{"formula": "Bi1 Ni1", "sg": "#51", "xc": "ML-r2SCAN+rVV10", "C66 [GPa]": 34.2}
{"formula": "Al1 In2 Ti6 Zn1 Zr2", "sg": "#190", "xc": "ML-r2SCAN", "v_l [km/s]": 5.45}
{"formula": "Zn3Sn4P4Pd", "sg": "Pmn21", "xc": "ML-r2SCAN", "interband imaginary permittivity ε″ at 1.5 eV": 13.6}
{"formula": "As1 Cd1 Rb1", "sg": "#198", "xc": "ML-r2SCAN", "estimated minimum direct band gap [eV]": 0.64}